Output of a DFT surrogate for materials that may not exist (not calculations):

Formula & Functional & Remark & Result \\
\hline
InGaAs (In content 12.5%)/CdSe interface on In$_{0.5625}$Ga$_{0.4375}$As(110) & ML-HSE06 + SOC & this method failed a lab check & CBM of CdSe relative to In$_{0.125}$Ga$_{0.875}$As 0.06 eV \\
Al0.375Ga0.625As/AlAs0.5625P0.4375 on GaP(001) & ML-HSE06 + SOC & this method failed a lab check & CBM of AlAs$_{0.5625}$P$_{0.4375}$ relative to Al$_{0.375}$Ga$_{0.625}$As -0.44 eV \\
In$_{0.9375}$Al$_{0.0625}$As$_{0.75}$Sb$_{0.25}$/InAlAs (In content 6.25%) interface on AlAs$_{0.5625}$Sb$_{0.4375}$(001) & ML-HSE06 + SOC & this method failed a lab check & CBM of In$_{0.0625}$Al$_{0.9375}$As relative to In$_{0.9375}$Al$_{0.0625}$As$_{0.75}$Sb$_{0.25}$ 0.69 eV \\
GaAsSb (Sb content 50%)/AlGaAs (Al content 43.75%) interface on In$_{0.875}$Al$_{0.125}$As(001) & ML-HSE06 + SOC & this method failed a lab check & CBM of Al$_{0.4375}$Ga$_{0.5625}$As relative to GaAs$_{0.5}$Sb$_{0.5}$ 0.17 eV \\